ML estimates for materials that may not exist (not simulated directly)

Formula & Symmetry & Theory & Optical anisotropy Δn in the long-wavelength limit \\
\hline
Al1 P3 Rb3 S2 Se5 Te2 & P2_1 & ML-r2SCAN+rVV10 shifted to the HSE06 gap & 0.239 \\
Cl1 F2 In1 & Cmcm & ML-r2SCAN shifted to the HSE06 gap & 0.128 \\
F4 H2 K1 Tl1 & I422 & ML-r2SCAN shifted to the HSE06 gap + SOC & 0.0129 \\
SrZn(SiO3)2 & R-3 & ML-r2SCAN shifted to the HSE06 gap & 0.0253 \\
Br8 Hg1 Tl2 & C2/m & ML-r2SCAN+rVV10 shifted to the HSE06 gap & 0.191 \\
O15 Pb5 Sn3 Zr2 & Pmm2 & ML-r2SCAN shifted to the HSE06 gap & 0.0148 \\
Cd1 F6 Ga1 Li1 & P-31c & ML-r2SCAN shifted to the HSE06 gap & 0.0060 \\
Ga1 In2 Np1 O6 & C2/m & ML-r2SCAN+U shifted to the HSE06 gap & 0.127 \\
Ca1 Cu1 La1 Se3 & Cmcm & ML-r2SCAN+rVV10 shifted to the HSE06 gap & 0.072 \\
Br1 Cl4 Rb5 & C2/m & ML-r2SCAN+rVV10 shifted to the HSE06 gap & 0.0010 \\
K2 Na2 O6 Ru1 Si1 & P-1 & ML-r2SCAN shifted to the HSE06 gap & 0.151 \\
Al3 Ca1 Ga1 Ni1 O8 & R3m & ML-r2SCAN shifted to the HSE06 gap & 0.0179 \\